Estimates, from a fitted model

compound | ML-estimated band gap [eV]
Li₂K₂SiS₄, 4.1
ClBiO₃, 4.3
KMg2Nb3O10, 3.7
Ca2ZnAs2, 1.5
MoSe₀.₀₂S₁.₉₈, 1.9
Ba₂GdBi₀.₁₅In₀.₈₅Te₅, 1.3
Te₄P₃, 1.1
Sb₁.₃Bi₀.₇SeS₂, 1.1
GaLa₄SbSe₉, 1.6
Ca₀.₉Sr₂.₁SbAs, 1.4
Mg2O3, 5.9
Rb2Te4W4O25, 3.2
AgAlSeS, 2.9
ErHfO₃Br₀.₉₈S₀.₀₂, 4.9
CeLi₂As₂, 0.74
Li3Al3Ge7Se20, 2.6